Estimates for ideal, clean interfaces

compound & functional & remark & work of interfacial separation [J/m^2] \\
\hline
LaZn(110) (Pm-3m) on top of Au(110) (Fm-3m) & ML-r2SCAN+rVV10 & - & 3.1 \\
In(101) (I4/mmm) on top of Pt2Ge(11-21) (P-62m) & ML-r2SCAN+rVV10 & - & 2.15 \\
CaMoO4(001) (I41/a) on top of K2PtS2(001) (Immm) & ML-r2SCAN+rVV10 & - & 0.41 \\
Fm-3m CsH(100) on Pnma Cs2S(001) & ML-r2SCAN+rVV10 & - & 0.3 \\
Fe4N(100) (Pm-3m) on top of NbAs(001) (I41md) & ML-r2SCAN+rVV10 & - & 4.57 \\
P4/mbm Hf3Ge2(100) on P6/mmm YSi2(10-11) & ML-r2SCAN+rVV10 & - & 2.6 \\
PrN(100) (Fm-3m) on top of ZnSnAs2(100) (I-42d) & ML-r2SCAN+rVV10 & - & 0.95 \\
YbHg(110) (Pm-3m) on top of CdZnTe2(100) (P-4m2) [zincblende (110)] & ML-r2SCAN+rVV10 & this method failed a lab check: work of separation & 1.25 \\
ScGe(010) (Cmcm) on top of V2GaC(10-10) (P63/mmc) & ML-r2SCAN+rVV10 & - & 1.53 \\
Sc5Ge3(0001) (P63/mcm) on top of ZnSe(111)A (F-43m) & ML-r2SCAN+rVV10 & this method failed a lab check: work of separation & 2.17 \\
LaNi2(110) (Fd-3m) on top of Pd3Sn(111) (Pm-3m) & ML-r2SCAN+rVV10 & - & 2.92 \\
P63/mcm Sc5Si3(10-10) on Cmcm Fe3Al2Si4(010) & ML-r2SCAN+rVV10 & - & 3.2 \\